1. MoSe$_4$Al (F$\bar{4}$3m, No. 216): ML-r2SCAN largest sphere-integrated spin magnetic moment 0.73 μ_B
2. Pb$_2$Fe(BO$_3$)$_2$ (P$\bar{1}$, No. 2): ML-r2SCAN+U largest sphere-integrated spin magnetic moment 3.54 μ_B
3. Cs$_3$Zr$_2$Fe$_2$Ag$_3$I$_{21}$ (Cm, No. 8): ML-r2SCAN+U+rVV10 largest sphere-integrated spin magnetic moment 3.99 μ_B
4. CeLa2Zn3 (P6/mmm): ML-r2SCAN largest sphere-integrated spin magnetic moment 0.82 μ_B